crystal & theory & interface energy E_int [J m⁻²] \\
\hline
La2Sb on GaN(10-10) & ML-r2SCAN & -0.2 \\
Ca5Au2/AlGaN2(000-1) & ML-r2SCAN & 0.8 \\
GdB6/Ge(111) & ML-r2SCAN & 0.9 \\
Mo2N/AlSb(110) & ML-r2SCAN & 0.9 \\
ZrNi2Si2/Ga2AsP(001) & ML-r2SCAN & 0.9 \\
Na on 4H-SiC(0001) & ML-r2SCAN & 2.0 \\
RhO2/β-Ga2O3(100) & ML-r2SCAN & 1.8 \\
AuSb2/GaN(10-10) & ML-r2SCAN & 1.5 \\
Mo3Si on InAlAs2(110) & ML-r2SCAN & 1.6 \\
CoSi2/CdS(10-10) & ML-r2SCAN & 1.6 \\
CuGa2/CdS(000-1) & ML-r2SCAN & 0.4 \\
Y3Si5/AlGaN2(000-1) & ML-r2SCAN & 0.3 \\
HfZn2 on 4H-SiC(000-1) & ML-r2SCAN & 1.0 \\
ZrH/GaSb(100) & ML-r2SCAN & 0.0 \\
YGa6/ZnSe(110) & ML-r2SCAN & -0.2 \\
GdSi/O-terminated diamond(111) & ML-r2SCAN & -5.7 \\
Ag on GaP(110) & ML-r2SCAN & 1.0 \\
Hf2Si/AlP(110) & ML-r2SCAN & 1.0 \\
AuGa2/Si(111), with Bi segregation & ML-r2SCAN & 0.8 \\
Hf5Si3 on AlN(10-10) & ML-r2SCAN & 2.1 \\
TaAl3/In2AsP(110) & ML-r2SCAN & 1.2 \\
ScNiGa2/Ge(111) & ML-r2SCAN & 0.5 \\
PtSi/4H-SiC(000-1) & ML-r2SCAN & 1.3 \\
NbB2/O-terminated diamond(100) & ML-r2SCAN & -3.0 \\